Estimated by a model fitted to DFT

| Formula | Space group | System | Method | Result |
|---|---|---|---|---|
| Ga2O3 | C2/m | interstitial Si in the +2 charge state, β-phase | ML-HSE06 | long-range migration barrier 1.11 eV |
| GaP | F-43m | interstitial Ni atoms in the +1 charge state, zinc-blende | ML-r2SCAN | kinetic barrier to long-range diffusion 0.39 eV |